Estimated by a model fitted to DFT

{"compound": "C2/m Nb6C5(11-1) grown on Cmcm SrSn(010)", "method": "ML-r²SCAN+rVV10", "separation work [J/m2]": 1.96}
{"compound": "LiTaO3(11−20)/Bi(0001) interface", "method": "ML-r²SCAN+rVV10", "remark": "this method failed a lab check: a work of adhesion's change between two substrates", "ideal work of separation (W_sep) [J/m2]": 0.34}
{"compound": "P21/c MoO2(100) grown on Fm-3m NaF(100)", "method": "ML-r²SCAN+rVV10", "remark": "this method failed a lab check: work of separation", "separation work [J/m2]": 0.74}
{"compound": "C2/m Ni3Sn4(001) grown on Im-3m Nb(110)", "method": "ML-r²SCAN+rVV10", "separation work [J/m2]": 3.22}
{"compound": "P63/mmc NbSe2(0001) on Fd-3m MgRh2O4(111)", "method": "ML-r²SCAN+rVV10", "remark": "this method failed a lab check: work of separation", "separation work [J/m2]": 1.51}
{"compound": "P41212 TeO2(101) grown on Pnma BeAl2O4(010)", "method": "ML-r²SCAN+rVV10", "separation work [J/m2]": 1.11}
{"compound": "I4/mcm CuAl2(110) on Pm-3m TbZn(111)", "method": "ML-r²SCAN+rVV10", "separation work [J/m2]": 2.93}
{"compound": "Fm-3m LiBr(100) grown on I-42d CaGeN2(001)", "method": "ML-r²SCAN+rVV10", "separation work [J/m2]": 0.85}